To the reader: each result here is what a machine-learned model estimates the named functional would give, not a calculation or measurement. Some random noise has been added.

Result for substitutional chlorine on the tellurium site paired with substitutional ruthenium on the zinc site in zinc telluride, estimated HSE06 hybrid DFT level, E_b (isolated defects minus complex) for neutral defects: about 0.8 eV.
Next is the C-vacancy pair (C_i–V_O) in B4 ZnO, where estimated HSE06 hybrid DFT puts the binding energy E_b (positive means attraction) for neutral pair from neutral constituents at 2.0 eV.
The estimated HSE06 hybrid DFT functional places the binding energy (positive if they attract) (between neutral defects) for a substitutional Bi impurity at the Ti site next to a substitutional Te impurity at the O site in rutile (TiO$_{2}$) at 0.9 eV.
The estimated HSE06 hybrid DFT number for the binding energy (positive if they attract) (between neutral defects) of the silver–nitrogen complex (Ag_Si–N_i) in Si2N2O (Cmc21) is 2.9 eV.
Within estimated HSE06 hybrid DFT, the association energy (energy released on pairing, with all species neutral) for a complex of substitutional tantalum on the Mo site and a single fluorine adatom at nearest-neighbour separation in single-layer MoSe$_2$ comes to 1.08 eV.
For H on O's site next to W on Y's site in cubic Y2O3 (Ia-3), the estimated HSE06 hybrid DFT binding energy (positive if they attract) (between neutral defects) is about -0.5 eV.
The estimated HSE06 hybrid DFT data give the binding energy of the complex (positive = bound) for neutral defects for a Cr-on-Zn substitution adjacent to a Sc interstitial in monoclinic InGaZnO$_4$ (P2/m, #10, ordered mixed crystal) as -0.8 eV.
Estimated HSE06 hybrid DFT | a complex of a B interstitial defect and a Cr interstitial defect (B_{i}–Cr_{i}) in zircon (ZrSiO4) | complex binding energy for neutral pair from neutral constituents (positive means attraction) | 1.0 eV
